Approximate values from a learned model (not simulated directly):

ZnTiO3(0001) (ilmenite structure) with a Sn(100) overlayer by ML-r2SCAN+rVV10 (remark: this method failed a lab check) => work of interfacial separation per unit area 0.69 J/m2
Sc2O3(110) (bixbyite structure) with an Ir(001) overlayer by ML-r2SCAN+rVV10 (remark: this method failed a lab check) => work of interfacial separation per unit area 1.77 J/m2
CuPd(110) on LiTaO3(10−10) (lithium niobate structure) by ML-r2SCAN+rVV10 (remark: this method failed a lab check) => work of interfacial separation per unit area 1.09 J/m2
Sc-terminated ScB2(11−21) (aluminium diboride structure) with a W(110) overlayer by ML-r2SCAN+rVV10 (remark: this method failed a lab check) => work of interfacial separation per unit area 3.15 J/m2
GeO2(101) (rutile structure) with a Ca(001) overlayer by ML-r2SCAN+rVV10 (remark: this method failed a lab check) => work of interfacial separation per unit area 3.51 J/m2
NaTaO3(120) (orthorhombic perovskite structure) with a Li(110) overlayer by ML-r2SCAN+rVV10 (remark: this method failed a lab check) => work of interfacial separation per unit area 1.26 J/m2
Al-terminated Ta2AlC(0001) (211 MAX structure) with a Nb(110) overlayer by ML-r2SCAN+rVV10 (remark: this method failed a lab check) => work of interfacial separation per unit area 4.14 J/m2
ZnF2(110) (rutile structure) with a Sn(100) overlayer by ML-r2SCAN+rVV10 (remark: this method failed a lab check) => work of interfacial separation per unit area 0.47 J/m2
B-terminated AlB2(10−14) (aluminium diboride structure) with a Rh(001) overlayer by ML-r2SCAN+rVV10 (remark: this method failed a lab check) => work of interfacial separation per unit area 4.65 J/m2
Li2SiO3(100) (lithium metasilicate structure) with a Cr(110) overlayer by ML-r2SCAN+rVV10 (remark: this method failed a lab check) => work of interfacial separation per unit area 0.67 J/m2
Pt(111) on TaN(11−20) (ε-TaN structure) by ML-r2SCAN+rVV10 (remark: this method failed a lab check) => work of interfacial separation per unit area 2.63 J/m2
LaInO3(010) (orthorhombic perovskite structure) with a Ni(001) overlayer by ML-r2SCAN+rVV10 (remark: this method failed a lab check) => work of interfacial separation per unit area 2.58 J/m2
Cu2O(111) (cuprite structure) with a NiAl(110) overlayer by ML-r2SCAN+rVV10 (remark: this method failed a lab check) => work of interfacial separation per unit area 2.19 J/m2
Li3PO4(110) (lithiophosphate structure) with a Ta(110) overlayer by ML-r2SCAN+rVV10 (remark: this method failed a lab check) => work of interfacial separation per unit area 0.74 J/m2
ScPO4(100) (zircon structure) with a Cd(0001) overlayer by ML-r2SCAN+rVV10 (remark: this method failed a lab check) => work of interfacial separation per unit area 0.41 J/m2
WC-terminated W2C(110) (ζ-Fe2N structure) with a Zn(0001) overlayer by ML-r2SCAN+rVV10 (remark: this method failed a lab check) => work of interfacial separation per unit area 2.66 J/m2